# A fitted model's guesses (not calculations)

When BaZr5Si2Bi2 [C2/m] is calculated with ML-r²SCAN, the daylight through a 10 nm film is 28.8 %.

We ran ML-r²SCAN on AgCa<sub>2</sub>Os [P2<sub>1</sub>/m, monoclinic] and found that its daylight through a 10 nm film is 29.5 %.